Properties predicted by machine learning for real and hypothetical materials (not first-principles results).

With ML-r2SCAN+U, we obtain for the sodium manganese vanadium oxide NaMn3V4O15 [R3] a predicted minimum direct band gap of 1.0 eV.
Calculations on AgHI [Fmmm] with ML-HSE yield a predicted minimum direct band gap of 3.2 eV.
Calculations on Ag2Ni3Mn3FePd(AsO4)2(PO4)4 [C2] with ML-r²SCAN yield a predicted minimum direct band gap of 0.8 eV.
With ML-HSE, we obtain for Li8Ge2PtSe7 [P21/m] a predicted minimum direct band gap of 1.8 eV.
Calculations on TaTl2InBr3Cl6 [P-1] with ML-r2SCAN+rVV10 yield a predicted minimum direct band gap of 1.2 eV.
With ML-r2SCAN+rVV10, we obtain for HfAs2O7 [P21] a predicted minimum direct band gap of 4.9 eV.
With ML-r2SCAN+rVV10, we obtain for La2NpN2Te2 [C2/m] a predicted minimum direct band gap of 0.7 eV.
With ML-r2SCAN+rVV10, we obtain for ErP2H6NO6 [C2/c] (remark: 4f levels left out) a predicted minimum direct band gap of 6.4 eV.